Machine-learning estimates for materials that may not exist (not calculations).

compound, symmetry, system, method, remark, result
Sn2SeS, R3m, "neutral S vacancy, S-rich", ML-r²SCAN+rVV10, -, E_f 2.37 eV
Ba3Y2O6, Cmce, -, ML-HSE06, -, estimated VBM–CBM gap 4.17 eV
FeTi on amorphous ZrO2 with 4.5 O/nm² between them, -, -, ML-r2SCAN, a learned potential made the glass, work of separation with slabs frozen at the interface geometry 4.08 J/m2
monolayer PdS2 contacted by ZrC(100), -, -, ML-r²SCAN+rVV10 with HSE06 band edges, this method failed a lab check, Schottky barrier Φ_n 0.53 eV
amorphous Ta32Co31Fe6P31 (at.%), -, -, ML-r2SCAN, a learned potential made the glass, ΔE_form -0.43 eV/atom
Ba4LiScCuBiPb2, P-1, -, ML-r2SCAN, -, estimated VBM–CBM gap 0.32 eV
amorphous As60Ti40 oxide, -, -, an ML model of a learned potential, -, volumetric mass density 3.79 g/cm³
Ba3Ag3Ni2 (041), Cmcm, -, ML-r2SCAN, -, surface energy per unit area 0.46 J/m2
Au3Ag/amorphous SiO2 interface, -, -, ML-r2SCAN, a learned potential made the glass; this method failed a lab check, effective work function of the metal on the dielectric 4.40 eV
NiNb2O6, C2/m, -, ML-r²SCAN+U, -, estimated VBM–CBM gap 3.04 eV
SiGe (Ge content 90.625%)/SiGe (Ge content 21.875%) heterojunction on a (110) Si0.5625Ge0.4375 substrate, -, -, ML-HSE06 with spin–orbit coupling, this method failed a lab check, valence-band edge of the first layer above that of the second layer 0.64 eV
LiCuSb2Te4, P-6m2, -, ML-r2SCAN, -, enthalpy of formation -0.26 eV/atom